Surrogate-model predictions.

We ran ML-r²SCAN on Ti6WZn5 in Cmmm and found that its DOS at the Fermi level is 0.75 per eV per atom.
When Al$_4$CuSr$_2$Ge$_3$ in P$\bar{4}$m2, #115 is calculated with ML-r²SCAN, the DOS at the Fermi level is 0.267 per eV per atom.